Estimated by a model fitted to DFT

Formula & Symmetry & System & Functional & Remark & Result \\
\hline
4H-SiC & P6₃mc & pair made of substitutional Ga on the C site and substitutional Ge on the Si site (GaC–GeSi) & ML-estimated hybrid DFT (HSE06) & shallow levels aren't counted & transition level above valence band (0/-1) 1.29 eV \\
baddeleyite-type HfO₂ & - & pair made of the Hf vacancy and the Ni interstitial (V_{Hf}–Niᵢ) & surrogate hybrid DFT (HSE06) & - & binding energy (positive if they attract) (between neutral defects) 5.69 eV \\